formula & functional & remark & low-frequency dielectric constant \\
\hline
amorphous Nb48Hf20Fe18Ta14 oxide & ML-r²SCAN & a learned potential made the glass & 19.7 \\
amorphous Y82Ge18 oxynitride with 5% N & ML-r²SCAN & a learned potential made the glass & 17.1 \\
amorphous Si$_{0.7}$Hf$_{0.16}$P$_{0.14}$O$_{2.07}$ & ML-r²SCAN & a learned potential made the glass & 5.00 \\
amorphous Bi$_{0.47}$Pb$_{0.35}$Zn$_{0.18}$O$_{1.24}$ & ML-r²SCAN & a learned potential made the glass & 20.8 \\
amorphous S95Al5 oxide & ML-r²SCAN & a learned potential made the glass & 5.82 \\
amorphous Sn68Zn22C10 oxide & ML-r²SCAN & a learned potential made the glass & 14.0 \\
amorphous gallium yttrium oxynitride (Ga$_{0.74}$Y$_{0.26}$O$_{0.719}$N$_{0.521}$) & ML-r²SCAN & a learned potential made the glass & 15.1 \\
amorphous Hf$_{0.78}$Zr$_{0.12}$Ti$_{0.05}$Si$_{0.05}$O$_{x}$ & ML-r²SCAN & a learned potential made the glass & 19.1 \\
amorphous Ga$_{0.5}$La$_{0.26}$In$_{0.24}$O$_{x}$ & ML-r²SCAN & a learned potential made the glass & 16.0 \\
amorphous lanthanum boron oxynitride (La$_{0.81}$B$_{0.19}$O$_{1.036}$N$_{0.309}$) & ML-r²SCAN & a learned potential made the glass & 25.2 \\
amorphous Te$_{0.48}$Sb$_{0.24}$Se$_{0.18}$Ge$_{0.1}$ & ML-r²SCAN & a learned potential made the glass & 33.0 \\
amorphous silicon strontium hafnium aluminum oxynitride (Si$_{0.34}$Sr$_{0.27}$Hf$_{0.27}$Al$_{0.12}$O$_{1.133}$N$_{0.358}$) & ML-r²SCAN & a learned potential made the glass & 11.7 \\